Crystal  Symmetry  Theory  Predicted energy gap [eV]
Br3I21PaSb4V7  P-1  ML-HSE06+D3  1.8